Estimated by a model fitted to DFT

{"compound": "hexagonal GaN(10-10) on Rh2O3(100)", "method": "ML-predicted r²SCAN+rVV10", "interface separation energy [J/m^2]": 2.2}
{"compound": "P-62m Pt2Ge(10-11) on P42/mnm SnO2(110)", "method": "ML-predicted r²SCAN+rVV10", "remark": "this method failed a lab check: work of separation", "interface separation energy [J/m^2]": 1.8}
{"compound": "Cu2CdSnS4(001) on TbN(100)", "method": "ML-predicted r²SCAN+rVV10", "interface separation energy [J/m^2]": 1}
{"compound": "Ir3Ge7(110) on tetragonal MoO2(100)", "method": "ML-predicted r²SCAN+rVV10", "interface separation energy [J/m^2]": 1}
{"compound": "ScAl3(111) on NiMnSb(100)", "method": "ML-predicted r²SCAN+rVV10", "interface separation energy [J/m^2]": 2.9}
{"compound": "InGaAs2(100) [zincblende (110)] on PbF4(001)", "method": "ML-predicted r²SCAN+rVV10", "interface separation energy [J/m^2]": 2.1}
{"compound": "LaMg(100) on orthorhombic SrZrO3(010)", "method": "ML-predicted r²SCAN+rVV10", "remark": "this method failed a lab check: work of separation", "interface separation energy [J/m^2]": 2.3}
{"compound": "Mo2C(111) on β-Co(111)", "method": "ML-predicted r²SCAN+rVV10", "interface separation energy [J/m^2]": 3.8}
{"compound": "Fm-3m TiN(100) on I-42m V3S(110)", "method": "ML-predicted r²SCAN+rVV10", "interface separation energy [J/m^2]": 2.2}
{"compound": "YSe(100) on Ni3Sn4(100)", "method": "ML-predicted r²SCAN+rVV10", "interface separation energy [J/m^2]": 1.9}
{"compound": "RuAl(110)/Si3N4(0001) (α-silicon nitride structure) interface", "method": "ML-predicted r²SCAN+rVV10", "remark": "this method failed its lab check", "work of interfacial separation per unit area [J/m^2]": 2.2}
{"compound": "V3B2(110) on Cs2HgO2(001)", "method": "ML-predicted r²SCAN+rVV10", "remark": "this method failed a lab check: work of separation", "interface separation energy [J/m^2]": 0.6}